- InGa3Ge4Sb4 [Cmc2_1], at 300 kelvin: ML-r2SCAN+rVV10 κL (isotopically pure) 10.5 W m-1 K-1
- Ti3Zn [P63/mmc], Ti migration by the vacancy mechanism, path: the easiest: ML-r2SCAN on a learned potential's paths activation energy for migration 0.71 eV
- Rb2HfCuTe4Au [Pm], (20-1) facet, from the bulk band edges: ML-r2SCAN ionization potential 3.91 eV
- MgVIrGa [F-43m]: ML-r2SCAN ΔEf -0.39 eV/atom
- SrHfO3/SrGeO3 on NaSbO3(001): an ML model of a dielectric-dependent hybrid + SOC (remark: this method failed a lab check) barrier height for electrons going from the first layer to the second layer -3.39 eV
- ZnSnGe2F8 [P2_12_12_1]: ML-r2SCAN and HSE06 static k value 14.2
- La3Y2Rh2 [C2/m], neutral vacancy on the Rh sublattice, Rh-rich conditions: ML-r2SCAN E_form 2.15 eV
- In2CeN2Se2 [I4/mmm]: ML-r2SCAN estimated Eg 0.54 eV
- B11H12ClO4Ta [P-1]: ML-r2SCAN+rVV10 effective mass of a hole (m*h) 14.5 m_e
- inverse spinel nickel gallium oxide [Imma]: ML-r2SCAN+U+rVV10 B0 216 GPa
- Ba2Sn9Bi3Pt2Au6 [P-6m2]: ML-PBEsol bulk resistivity at room temperature 41.9 uOhm cm
- PdH/ZnO(10-10): ML-r2SCAN interface energy 0.55 J m-2
- Cd(OH)F (cadmium hydroxide fluoride) [Pnma]: ML-HSE06 high-frequency dielectric constant ε∞ 2.68
- Na2Zn3Cd2B4O12 [P-62c]: ML-r2SCAN+U conduction-band effective mass 0.45 m_e
- β-Al0.25In0.5Ga1.25O3/β-AlIn0.25Ga0.75O3 interface grown on β-Al0.5Ga1.5O3(−201): an ML model of a dielectric-dependent hybrid + SOC (remark: this method failed a lab check) barrier height for electrons going from the first layer to the second layer 0.71 eV
- Al0.75Ga0.25Sb/Zn0.8125Mg0.1875Te on In0.125Al0.875Sb(001): ML-HSE06 + SOC (remark: this method failed a lab check) barrier height for holes going from the first layer to the second layer 0.57 eV